Estimates, from a fitted model

Columns: ML-estimated volume modulus [GPa]; ML-estimated highest zone-center phonon frequency [wavenumbers]; ML-estimated Debye characteristic temperature [K]; ML-estimated shear modulus [GPa]
In₂SeTe₂: 26.8 215 162 12.6
MnZnCl4: 23.8 317 208 10.4
RbCr2As2: 37.0 302 222 21.2
Y₀.₉₉Dy₀.₀₁As₀.₉₉₄I₀.₀₀₆O₄: 141 885 484 59
MoO₆Zn₃ (space group P2₁, monoclinic): 96 857 374 37.7
ClNi₂: 61 322 268 25.7
As₂CsRe₂: 47.1 304 198 30.0
Ge₀.₇Ru₀.₃O₂ (space group P4₂/mnm, tetragonal): 231 831 651 117
Bi0.99La0.01FeO3: 108 641 311 41.6
NaO₃S: 29.1 1192 355 16.0
Cs4MnBr6: 14.0 157 125 6.9
BaFe₂Si₉: 110 471 525 77
Ba₂O₈PdV₂: 64 923 287 23.2
Br₅Cs₂In: 10.9 213 112 5.5
Ti₀.₄V₀.₆C₀.₉₈: 262 711 904 204
Al₀.₇₆In₀.₀₄Co₆.₃₂W₀.₈₈: 208 313 447 99
Sb₀.₄₅As₁.₅₅: 45.5 232 243 27.2
O₅TeTi: 113 897 518 78
CaHg15Te25In6: 31.8 192 132 12.9
DyMn₉O₂₈Ta₇: 160 827 427 67
Si₄Te₅: 19.8 484 169 12.1
P₂Sn: 52 392 308 34.2
CoBi₂.₁As₀.₉ (space group Im3̄, cubic): 78 243 186 37.2
Ta0.07W0.93B: 362 672 552 216
OZn₂: 79 467 291 25.4
CdO₃Ru: 198 628 413 61
AlS₃Sm: 84 442 348 40.4
N₇Sn₄YZn: 161 739 460 89
EuBr2: 28.8 146 162 12.5
Au₂Hf₂In: 140 189 220 51
Zr₀.₉₄₀₉Hf₀.₀₂₉₁Se₂ (space group P3̄m1, trigonal): 35.8 254 218 23.6
LiNaH₂C₂O₄: 25.9 2608 386 14.1